Values estimated by a neural network.

ML-HSEsol gives AgAsS2 (space group P-1) an electronic permittivity of 7.33.
ML-r2SCAN gives a-Ga0.43Zn0.41Sn0.16O1.375 (remark: a learned potential made the glass) a static dielectric constant of 12.9.